Crystal	Space group	System	Theory	Remark	Result
SrCu2SiSnO8	P21	Si_i defect, in the growth that favours it most	ML-r2SCAN with HSE06 band edges	further charges may be stable	formation energy ΔEf with the Fermi level at the center of the bandgap 4.1 eV
BaCd3Te4	I-42m	Te vacancy, in the growth that favours it most	ML-r2SCAN+rVV10 with HSE06 band edges	further charges may be stable	formation energy ΔEf with the Fermi level at the center of the bandgap 1.4 eV
BeSr2Sb2	Ibam	O_Sb defect, in the growth that favours it most	ML-r2SCAN+rVV10 with HSE06 band edges	further charges may be stable	formation energy ΔEf with the Fermi level at the center of the bandgap 2.8 eV
TaScO4	I41/amd	Y_Ta defect, in the growth that favours it most	ML-r2SCAN with HSE06 band edges	further charges may be stable	formation energy ΔEf with the Fermi level at the center of the bandgap 1.0 eV
InSe	R3m	N on Se's site, in the growth that favours it most	ML-r2SCAN+rVV10 with HSE06 band edges	further charges may be stable	formation energy ΔEf with the Fermi level at the center of the bandgap 2.3 eV
Zr3SiO8	I-42m	Li_i defect	an ML model of the study of a defect (r2SCAN, against HSE06's band edges, with one trapped carrier's self-interaction removed)	further charges may be stable	E_f(defect) at EF = (EV + EC)/2 for the most favorable chemical potentials 0.2 eV
NaSi2N3	Cmc21	V_N defect, in the growth that favours it most	ML-r2SCAN with HSE06 band edges	further charges may be stable	formation energy ΔEf with the Fermi level at the center of the bandgap 2.3 eV
BiInTeSe2	P21/m	In vacancy, in the growth that favours it most	ML-r2SCAN+rVV10 with HSE06 band edges	further charges may be stable	formation energy ΔEf with the Fermi level at the center of the bandgap 1.1 eV
Nd2BaO4	Cmcm	H_i defect	an ML model of the study of a defect (r2SCAN, against HSE06's band edges)	further charges may be stable	E_f(defect) at EF = (EV + EC)/2 for the most favorable chemical potentials -0.1 eV
SiO2	C2/c	H_i defect	an ML model of the study of a defect (r2SCAN, against HSE06's band edges)	further charges may be stable	E_f(defect) at EF = (EV + EC)/2 for the most favorable chemical potentials 2.0 eV
CuSrSbOSe2	P21/m	Ni_Cu defect, in the growth that favours it most	ML-r2SCAN with HSE06 band edges	further charges may be stable	formation energy ΔEf with the Fermi level at the center of the bandgap 0.7 eV
ZnBaF4	Cmc21	La_Ba defect, in the growth that favours it most	ML-r2SCAN with HSE06 band edges	further charges may be stable	formation energy ΔEf with the Fermi level at the center of the bandgap -0.6 eV